Estimates, from a fitted model

# ML-estimated thermal expansion coefficient [10⁻⁶/K]; ML-estimated melting temperature [K]; ML-estimated Young's modulus [GPa]
CrO: 9 2300 161
Mo0.29Se0.71: 11 1300 66
Cd0.67Cu0.33O: 12 1400 118
Rb2NiO4: 26 870 35.1
FeCoCO4: 11 1300 115
KLa(MoO4)2 (C2/c, #15): 13 1400 71
LiAlS2: 9 1500 60
P2FeO4: 10 960 75
Zr3P2: 9 2300 185
K2Ti4MnBi2O13: 7.7 1400 133
Ga13Se: 19 510 75
Zn2PdO4: 9 1500 145
KSrBr3: 34 920 22.3
Na0.98Co0.4Fe0.6O2: 10 1500 179
HoSiRu2C: 7.9 2100 213
Au0.91Si0.09: 17 1100 66
Tm4ZnSnSb2S11: 12 1400 68
BiCrSO6: 8 1300 116
Ba2LaSbSe6: 15 1300 52
Sc0.8Zr0.2B3 (Pm-3m, #221): 6.3 2700 368
ZnGa4S7 (Pc, #7): 9 1400 70
B0.04Ag0.96SbF6: 26 560 23.9
TlY(WO4)2: 9 1500 108
Nb0.3Zr0.7C0.98: 7.5 3500 448